Neither calculated nor measured, every value below is a machine-learned model's estimate of what the named method would find. Some random noise has been added.

The short answer is that the estimated r2SCAN interfacial dopant segregation energy for TiPt3 on Si(110) with a substitutional Al atom at the interface (remark: an idealized interface) is -2.0 eV.
Within estimated HSE06, the pair binding energy for an extra Na atom between lattice sites and C on the Se sublattice in adjacent positions in the zinc-blende ZnSe lattice (remark: all defects neutral) comes to 2.58 eV.
For the vacancy-centred GaV cluster in Si with an interstitial Hf atom attached, estimated HSE06 gives the trap binding energy (last interstitial only, all species neutral, positive if trapped) as 3.2 eV.
Estimated r2SCAN segregation energy per dopant atom for one Sb atom in place of a host Ge atom at the interface that Ge(111) forms with Zr (remark: an idealized interface): about -1.1 eV.
Question: For litharge-type SnO containing one Br atom in place of a host O atom and In on the Sn sublattice as nearest neighbours, what is the pair stabilization energy (energy saved by combining two neutral defects into a neutral complex) in estimated HSE06? Answer: 1.0 eV.
The entry for one O atom in an interstitial position and a single Ta atom replacing La in adjacent positions in the LaAlO3 (R-3c) lattice records the estimated HSE06 pair binding energy (energy of the isolated neutral defects minus that of the neutral pair) as 6.4 eV.
System: the Bi(0001)-on-MoN-ended MoN(11-20) (δ-MoN structure) interface carrying N at a coverage of 1.71 ML (remark: this method has passed no lab check, and failed one on pairs that react); functional: estimated r2SCAN+rVV10; interfacial work of separation (both surfaces relaxed, impurity retained by the one that binds it more strongly): 0.78 J/m².
For one Fe atom in an interstitial position at the interface between amorphous Sc0.8Y0.2O1.5 and Si(001) (remark: an idealized interface; a learned potential made the glass), the segregation energy (final minus initial energy as the dopant leaves the semiconductor interior for the best interface site) at the estimated r2SCAN level of theory is 0.14 eV.
Applied to a complex of one vacancy and three As and one Se on adjoining lattice sites in silicon, estimated HSE06 gives the total binding energy (fully separated minus clustered, neutral charge states throughout) as 8.36 eV.
Our estimated r2SCAN estimate of the relaxed work of separation (cost per unit area of detaching the film, with the impurity on the more favourable face) for the interface between Rh(001) and ZrSiO4(101) (zircon structure) containing an amount of S equivalent to 1/3 ML (remark: not checked against measurements) is 0.3 J/m2.
Question: For the nearest-neighbour pair of the Cl_i defect and the Mn interstitial in LaAlO3 (remark: all defects neutral), what is the defect-defect binding energy in estimated HSE06? Answer: 4.1 eV.
Applied to baddeleyite-type ZrO2(001) covered first with 1.00 ML of Si and then with Fe(110) (remark: this method failed a lab check: a work of adhesion's change between two substrates), estimated r2SCAN+rVV10 gives the relaxed separation work (lower of the values for leaving the impurity on the film or on the substrate) as about 1.5 J/m2.
Entry for the ScCo (relaxed from COD 1523971)/Si(110) interface with the Fe interstitial (remark: an idealized interface): estimated r2SCAN minimum segregation energy (interface minus semiconductor interior, at the most favourable site) = -1.90 eV.
Turning to the W(110)/TaN-ended TaN(10-11) (tungsten carbide structure) interface after the addition of Zr impurities at 1.3e15 cm⁻² (remark: this method has passed no lab check, and failed one on pairs that react), the estimated r2SCAN+rVV10 relaxed separation energy per unit area amounts to about 4.1 J/m2.
Our estimated HSE06 estimate of the binding energy (cost of moving the two defects far apart, all species neutral) for the nearest-neighbour pair of the Si-on-O substitution and C substituting for Hf in polar orthorhombic HfO2 is about 3.4 eV.
Applied to a complex of one vacancy and one N on adjoining lattice sites in germanium with the Zn interstitial attached, estimated HSE06 gives the incremental binding energy (separate cluster and interstitial minus the combined complex, all neutral) as 4.4 eV.
According to estimated HSE06, the binding energy (neutral pair relative to its separate neutral parts, positive if bound) for one Na atom in place of a host Zn atom and one Cr atom in an interstitial position side by side in wurtzite ZnO equals about 3.75 eV.
Q: What is the estimated r2SCAN+rVV10 relaxed separation work for Pb(111) on MoSi2(001) (molybdenum disilicide structure) with C at 1.22 monolayer coverage trapped beneath the film (remark: this method has passed no lab check, and failed one on pairs that react)? A: 0.92 J/m2.
